Estimates from a network trained on simulations (not calculations):

[ML-r2SCAN meta-GGA] film of Nb₃Ni on HfO₂, with 2 O/nm² at the interface (remark: a learned potential made the glass): unrelaxed work of separation = 3.22 J/m²
[ML-r2SCAN meta-GGA] In3Ba on amorphous HfO2 (remark: a learned potential made the glass): unrelaxed work of separation = 1.53 J/m²
[ML-r2SCAN meta-GGA] film of Y₃Cd on HfO₂, with 2 O/nm² at the interface (remark: a learned potential made the glass): unrelaxed work of separation = 3.89 J/m²
[ML-r2SCAN meta-GGA] film of crystalline Au₃Mo on Al₂O₃ (remark: a learned potential made the glass): unrelaxed work of separation = 1.06 J/m²
[ML-r2SCAN meta-GGA] film of largely disordered BeTi on ZrO₂ (remark: a learned potential made the glass): unrelaxed work of separation = 4.56 J/m²
[ML-r2SCAN meta-GGA] film of crystalline V₃AlN₄ on HfO₂, with 7 O/nm² at the interface (remark: a learned potential made the glass): unrelaxed work of separation = 4.30 J/m²
[ML-r2SCAN meta-GGA] Ir3V on amorphous HfO2 (remark: a learned potential made the glass): unrelaxed work of separation = 2.40 J/m²
[ML-r2SCAN meta-GGA] film of crystalline Cd on HfO₂ (remark: a learned potential made the glass): unrelaxed work of separation = 0.39 J/m²